Approximate values from a learned model for possibly hypothetical materials (not simulated directly).

[ML-r2SCAN+rVV10] ordered CrSbTe1.5Se1.5 (Immm, orthorhombic): bulk modulus K = 46 GPa